Neural-network predictions for possibly hypothetical materials (not calculations):

At the ML model of a dielectric-dependent hybrid + SOC level, Ba0.5Sr0.5TiO3/Sr0.5Pb0.5TiO3 on NaNbO3(001) (remark: this method failed a lab check) shows a conduction band step from Ba0.5Sr0.5TiO3 to Sr0.5Pb0.5TiO3 of 0.09 eV.
According to ML-DFT-r2SCAN, a (3 0 -1)-oriented surface of In6SiSe5 (C2/m, monoclinic) has a work function φ of 4.19 eV.
According to ML-DFT-r2SCAN, a (3 1 0)-oriented surface of Sc4Rh7As6 (Im-3m, cubic) has a work function φ of 4.03 eV.
According to ML-DFT-HSE06, SrCdB8O14 (Pmn21, orthorhombic) has an ε∞ of 3.00.
At the ML-HSE06, on the structure from r2SCAN+U level, Ba2GdCu3O6 (P4/mmm, tetragonal) shows an ε∞ of 4.62.
According to ML-r2SCAN+rVV10, K6HgSe4 (P63mc, hexagonal) has a ΔEf of -1.19 eV/atom.
At the ML-r2SCAN+D3 level, amorphous Se22Ga17Te61 (remark: a learned potential made the glass) shows an energy of formation (E_form) of -0.12 eV/atom.
According to ML-r2SCAN+rVV10 with HSE06 band edges, the ZrH2 (101)/AlN (10-10) interface, coincidence cell 2 (remark: this method failed a lab check) has an n-type Schottky barrier of 2.45 eV.
At the ML-DFT-r2SCAN level, a (1 3 0)-oriented surface of In4WO5 (I4, tetragonal) shows a work function φ of 3.92 eV.
At the ML-DFT-r2SCAN level, CuZn on top of diamond (001) shows an interfacial energy of 4.22 J/m2.
According to ML-DFT-HSE06, Sr4Hf3SnO12 (P-1) has an estimated energy band gap of 6.07 eV.
At the ML-HSE06 + SOC level, ZnS0.375Te0.625/In0.4375Ga0.5625As, pseudomorphic on InP(001) (remark: this method failed a lab check) shows a valence band step from In0.4375Ga0.5625As to ZnS0.375Te0.625 of -0.30 eV.
According to ML-r2SCAN+rVV10, SbTe3As (R-3, rhombohedral) has a modulus of rigidity (G) of 15.6 GPa.
According to ML-DFT-r2SCAN, ordered Ga2Te0.5S0.5C (C2/m, monoclinic) (at 300 K) has a kL (no isotope scattering) of 13.9 W m⁻¹ K⁻¹.
At the ML-r2SCAN+rVV10 level, HfS2 monolayer/AuIn2 (111) shows an unrelaxed W_sep of 0.50 J/m2.
According to ML-DFT-r2SCAN, a-ZrO2 covered by BeTa (remark: a learned potential made the glass) has a rigid work of separation of 3.55 J/m2.